Machine-learning estimates, not calculations

When hexagonal TaSi$_2$(10$\bar{1}$0)/cubic LaRh$_2$(111) is calculated with ML-r2SCAN+rVV10, the work of separation per unit area is 3.7 J/m².